Machine-learning estimates, not calculations

formula & method & separation work [J m-2] \\
\hline
P41212 SiO2(100) on Fm-3m SrCl2(110) & ML-predicted r2SCAN+rVV10 & 1.77 \\